Q: What does ML-r2SCAN give for Na2Ca3Si3O10 in C2/c?
A: The incompressibility is 86 GPa.

Task: estimate the ML-r2SCAN result for orthorhombic potassium thallium nickel phosphide K13Tl3Ni2P10 in Ibam (temperature: 300).
Answer: direction-averaged phonon thermal conductivity of the isotopically pure crystal at room temperature from the Boltzmann transport equation with r2SCAN 0.51 W/m-K